Estimated by a model fitted to DFT

rhombohedral Sr$_3$V$_2$O$_8$(01$\bar{1}$2)/orthorhombic BeAl$_2$O$_4$(100) was studied in surrogate r2SCAN+rVV10, where its work of separation per unit area equals 1.9 J/m^2.